These calculated values have been blurred a little, so none is exact.

For the Mg–Li complex (Mg<sub>Ga</sub>–Li<sub>i</sub>) in GaAs, we find the approximate HSE complex binding energy (Fermi level at the valence band maximum, positive means attraction) to be about 0.17 eV.
Property: dopant energy in bulk In<sub>0.25</sub>Ga<sub>0.75</sub>As relative to bulk GaAs; system: Sc_Ga or Sc_In at the In<sub>0.25</sub>Ga<sub>0.75</sub>As/GaAs(001) interface (areal density 1.56 × 10¹⁴ cm⁻²); approximate r²SCAN value: -0.28 eV.
Evaluating the energy of segregation to the interface from within Si<sub>0.25</sub>Ge<sub>0.75</sub> for In in place of Ge or Si at the interface of Ge on Si0.25Ge0.75(001) (1.59×10¹⁴ per cm²) (remark: the alloy is an ordered stand-in) with approximate HSE gives -0.1 eV.
Next is vacancy-assisted diffusion of substitutional Pd on Ru sites in Ru, where approximate r²SCAN puts the barrier to long-range migration in three dimensions at 2.28 eV.
Density functional theory with approximate PBE0 puts the ε(3−/1+) − E<sub>v</sub> for the C–N complex (C<sub>O</sub>–N<sub>O</sub>) in monoclinic ZrO<sub>2</sub> (P2<sub>1</sub>/c) (remark: a level of C_O–N_O may be missing) at 3.46 eV.
When vacancy-assisted diffusion of substitutional Re on Ta sites in WC-type TaN (P-6m2) is treated with approximate r²SCAN, the upper limit on E<sub>mig</sub> for 3D diffusion is about 4.30 eV.
For the barrier height for electrons going from MoSSe to WSeTe for 1L-WSeTe/1L-MoSSe, the approximate r2SCAN+rVV10 with HSE06 band edges value is about 0.66 eV.
Note on P migration by the vacancy mechanism in SiC (P63mc, 4H, on Si's site, paired with a vacancy of Si, charge +1) (remark: The program warned of excitonic_instability at the lowest form or on the highest hop, so an electronic state may not be the lowest; At the highest saddle the closed shell isn't the lowest electronic state; If the spin changes on the way, to 2 unpaired electrons, the barrier in r2SCAN could be as low as 5.53 eV; If the spin changes on the way, to 2 unpaired electrons, the barrier in HSE06 could be as low as 6.24 eV): peak energy of the highest guest-atom jump with approximate HSE is 6.81 eV.
The predicted barrier to long-range migration in three dimensions for Pd<sub>i</sub> migration in zinc-blende BAs (F-43m, q=0), using approximate r²SCAN, is 1.02 eV.
With approximate r²SCAN, the ε(2−/0) − E<sub>v</sub> for the P–Y complex (P<sub>Si</sub>–Y<sub>Hf</sub>) in hafnon (HfSiO<sub>4</sub>) is about 5.06 eV.
[approximate r²SCAN] The energy of segregation to the interface from within Si<sub>0.75</sub>Ge<sub>0.25</sub> for C in place of Ge or Si at the interface of Si0.75Ge0.25 on Si(001) (0.42×10¹⁴ per cm²) (remark: the alloy is an ordered stand-in) is about -0.1 eV.
The approximate PBE0 functional places the ε(1−/0) − E<sub>v</sub> for Ga on Mg's site next to a vacancy of Mg in MgO (Fm-3m) at about 1.2 eV.
The approximate HSE value of the complex binding energy (neutral pair from neutral constituents, positive means attraction) for the Be–Ga complex (Be<sub>Ga</sub>–Ga<sub>i</sub>) in β-Ga<sub>2</sub>O<sub>3</sub> (C2/m) (remark: Be_Ga–Ga_i(+2) has rearranged away from the named sites) is about 5.04 eV.
Approximate HSE | interfacial Na_i in Si<sub>0.5</sub>Ge<sub>0.5</sub>/Si(110) (areal density 1.19 × 10¹⁴ cm⁻²) (remark: the alloy is an ordered stand-in) | energy of segregation to the interface from within Si<sub>0.5</sub>Ge<sub>0.5</sub> | about 0.00 eV
